About these data: all values are estimated by a machine-learned model of the named method and are neither calculated nor measured. Some random noise has been added.

Evaluating the impurity-modified work of separation for the Al3Sc (111)/TaSi2 (0001) stack with chlorine at a dose of 5.1e14 cm^-2 between the layers (remark: this method has passed no lab check, and failed one on pairs that react) with ML-estimated r²SCAN+rVV10 gives 0.9 J/m2.
Note that the ML-estimated r2SCAN relaxed film-substrate work of separation for W (110) bonded to C-ended W2C (110) with hydrogen at a coverage of 0.32 ML in between (remark: not checked against measurements) is 3.2 J/m2.
The short answer is that the ML-estimated r²SCAN+rVV10 work of separation for an interface holding 5.3 hydrogen atoms per square nanometre between Cu (111) and SrF2 (110) (remark: this method failed a lab check: a work of adhesion's change between two substrates) is about 0.36 J/m2.
Property: relaxed work of separation; system: a layer of Sn (100) on a substrate of ZnO (10-10) with 2/3 ML of chromium sandwiched between them (remark: not checked against measurements); ML-estimated r2SCAN value: 1.3 J/m2.
Using ML-estimated r2SCAN, we find that the work of separation after relaxation for Ni (111) on ZnTiO3 (0001) with hydrogen impurities at 6.0e14 cm⁻² where the two meet (remark: not checked against measurements) is about 0.5 J/m2.
Based on ML-estimated r²SCAN+rVV10, the impurity-modified work of separation for the interface between In (101) and NaF (001) containing fluorine at 2/3 monolayer coverage (remark: this method failed a lab check: a work of adhesion's change between two substrates) is estimated at about 0.17 J/m2.
Checked the ML-estimated r²SCAN+rVV10 impurity-modified work of separation for Sn (100) in contact with polar orthorhombic hafnia-type ZrO2 (210) across an interface containing boron at a dose of 7.8e14 cm^-2 (remark: this method failed a lab check: a work of adhesion's change between two substrates) and got about 0.5 J/m2.
The predicted work of separation (relaxed separated slabs minus the joined interface, per unit area, with the impurity on its preferred side) for Ba (110) on Ni2Si (100) with oxygen at 6.8 atoms per nm² trapped beneath the film (remark: this method has passed no lab check, and failed one on pairs that react), using ML-estimated r²SCAN+rVV10, is about 0.7 J/m2.
[ML-estimated r²SCAN+rVV10] The interfacial work of separation (both surfaces relaxed, impurity retained by the one that binds it more strongly) for Hf (0001) bonded to polar orthorhombic hafnia-type ZrO2 (210) with 0.58 ML of hydrogen in between (remark: this method failed a lab check: a work of adhesion's change between two substrates) is about 1.91 J/m2.
The ML-estimated r²SCAN+rVV10 value of the separation energy per unit area (after relaxation, impurity kept on the side that minimizes the energy) for the Mo (110)/rock salt-type TaN (001) interface with chlorine at a dose of 1.0e15 cm^-2 (remark: this method has passed no lab check, and failed one on pairs that react) is about 1.1 J/m2.
Note that the ML-estimated r2SCAN relaxed work of separation for Os (0001) on PtCoO2 (01-12) with 0.42 ML of fluorine trapped beneath the film (remark: not checked against measurements) is about 0.99 J/m2.
For the relaxed film-substrate work of separation for LaAlO3 (10-10) covered first with sulfur at a dose of 1.4e15 cm^-2 and then with Ru (0001) (remark: not checked against measurements), the ML-estimated r2SCAN value is 0.3 J/m2.
As for a layer of Cu (111) on a substrate of Sr-ended SrMoO3 (001) with hydrogen impurities at 5.1e14 cm⁻² sandwiched between them (remark: this method has passed no lab check, and failed one on pairs that react), the separation energy per unit area (after relaxation, impurity kept on the side that minimizes the energy) with ML-estimated r²SCAN+rVV10 comes out at 1.27 J/m2.
Checked the ML-estimated r²SCAN+rVV10 relaxed separation work (lower of the values for leaving the impurity on the film or on the substrate) for the Ga (010)-on-CoSi (001) interface carrying 13.6 atoms/nm² of sulfur (remark: this method has passed no lab check, and failed one on pairs that react) and got 1.7 J/m2.
Within the ML-estimated r²SCAN+rVV10 approximation, the impurity-modified work of separation for a film of Ti (0001) on Al-ended Ti2AlC (0001) with 5.3e14 carbon atoms per square centimetre at the interface (remark: this method has passed no lab check, and failed one on pairs that react) takes the value 2.9 J/m2.
Modelling the K (110)-on-Ta-ended tungsten carbide-type TaN (0001) interface carrying sulfur at 12.6 atoms per nm² (remark: not checked against measurements) with ML-estimated r2SCAN, one finds that the work of separation after relaxation is about 1.39 J/m2.
The relaxed separation work obtained with ML-estimated r2SCAN for the Co (0001)/VB (111) boundary decorated with 2.9 sulfur atoms per square nanometre (remark: not checked against measurements) is about 4.2 J/m2.
Going by ML-estimated r²SCAN+rVV10, the relaxed separation energy per unit area for Zn (0001) in contact with rutile-type TiO2 (110) across an interface containing 6.5e14 atoms/cm² of chromium (remark: this method failed a lab check: a work of adhesion's change between two substrates) should be 1.77 J/m2.
